Neural-network predictions (not calculations)

compound; symmetry; system; theory; remark; valence band maximum below the vacuum level [eV]
CoTe5H5O4NS·3H2O; P21; (100) surface; ML-r2SCAN+rVV10; -; 5.04
(010) C20H26CuN4O8 surface; P-1, No. 2; -; ML-r2SCAN+rVV10; -; 5.23
(10-11) Cl6 Li2 Rb1 Y1 surface; R-3, No. 148; -; ML-r2SCAN+rVV10; -; 7.28
(214) Cr2 Se5 Sn1 surface; Pca2_1, No. 29; -; ML-r2SCAN+rVV10; -; 5.43
(-111) In2 Mg3 P4 surface; P-1, No. 2; -; ML-r2SCAN+rVV10; -; 4.89
CaNd2Ga2O7; Cc; (010) surface; ML-r2SCAN; 4f levels left out; 6.16
(100) double perovskite Ba2LuOsO6 surface; -; -; ML-r2SCAN; -; 2.73
(031) O18 Ra9 Se1 Te2 surface; P1, No. 1; -; ML-r2SCAN; -; 3.60